an ML model of a dielectric-dependent hybrid + spin-orbit coupling predicts that LaSc₀.₇₅Al₀.₂₅O₃/NaTaO₃, (001) orientation, at the in-plane lattice constant of KTaO₃ (remark: this method failed a lab check) has a valence-band edge of the first layer above that of the second layer of 0.1 eV.
ML-DFT (r2SCAN) predicts that melt-quenched amorphous Al₀.₅₄Si₀.₂₉B₀.₁₇O₁.₆₅ (remark: a learned potential made the glass) has an ε(0) of 5.9.
ML-r2SCAN+rVV10 predicts that amorphous Al58Mo20B12Si10 oxide (remark: a learned potential made the glass) has an E-modulus of 97 GPa.
ML-DFT (r2SCAN) predicts that orthorhombic Ba₅In₂ (No. 72) has a plasma frequency ωp of 0.6 eV.
ML-DFT (r2SCAN) predicts that triclinic NiTe₇Se₈O₃₂ (No. 1) has a predicted band-gap energy of 2.1 eV.
ML-r2SCAN+U predicts that triclinic Sr₃Mn₂Fe₂Br₃O₈ (No. 1) has an effective mass of electrons of 3 m_e.
ML-DFT (r2SCAN) gives rhombohedral Cu₃Cr₃Te₈ (No. 160) a ΔEf of -0.3 eV atom⁻¹.
ML-r2SCAN+rVV10 predicts that Fm-3m BaF2(111) on R-3c Al2O3(0001) (remark: this method failed a lab check) has an interfacial work of separation of 1.3 J/m2.
ML-DFT (r2SCAN) gives a-SiO₂/TlO_x/a-HfO₂ (3.6×10¹⁴ Tl atoms/cm² in the interlayer) (remark: a learned potential made the glass; this method failed a lab check; the HfO2 is largely crystalline) a Vt shift of -1.16 V.
ML-DFT (r2SCAN) gives monoclinic Sc₄Te₄Se (No. 5) a bulk modulus of 53 GPa.
ML-DFT (r2SCAN) gives rhombohedral RaY₂InAgSe₆ (No. 166) a bulk modulus of 51 GPa.
ML-r2SCAN+rVV10 gives Li(110)/rutile-structured MgF₂(101) (remark: this method failed a lab check) an interfacial work of separation of 0.7 J/m2.